Properties predicted by machine learning for real and hypothetical materials (not calculations)

Calculations on Mo<sub>14</sub>WTa (P4/mmm) with ML-r2SCAN yield a reflectance (650 nm) of 60.5 %. Calculations on NiRu (P-6m2) with ML-r2SCAN yield a reflectance (650 nm) of 72.5 %. With ML-r2SCAN, we obtain for La<sub>7</sub>Ti<sub>4</sub>P<sub>6</sub> (Im-3m) a reflectance (650 nm) of 46.7 %. With ML-r2SCAN, we obtain for Sb2Zn3Sn2 (P63/mmc) a reflectance (650 nm) of 63.5 %. Calculations on Pd<sub>4</sub>Al<sub>2</sub>NbSr (C2) with ML-r2SCAN yield a reflectance (650 nm) of 54.0 %. With ML-r2SCAN, we obtain for RuRh5Al6 (Immm) a reflectance (650 nm) of 48.6 %. Calculations on CaZn2Si2 (I4/mmm) with ML-r2SCAN yield a reflectance (650 nm) of 49.4 %. Calculations on PtIrNi<sub>8</sub>Ga<sub>10</sub> (P4/mmm) with ML-r2SCAN yield a reflectance (650 nm) of 48.3 %. With ML-r2SCAN+rVV10, we obtain for Zn<sub>2</sub>ScYBa<sub>2</sub>Te<sub>2</sub> (P-3m1) a reflectance (650 nm) of 33.8 %. Calculations on InRh<sub>5</sub>Ca<sub>2</sub>B<sub>2</sub> (P4/mbm) with ML-r2SCAN yield a reflectance (650 nm) of 49.1 %. Calculations on TaSc<sub>2</sub>N<sub>3</sub> (C2/m) with ML-r2SCAN yield a reflectance (650 nm) of 86.2 %. With ML-r2SCAN, we obtain for Zn<sub>6</sub>Au<sub>5</sub>Pd (Immm) a reflectance (650 nm) of 88.2 %.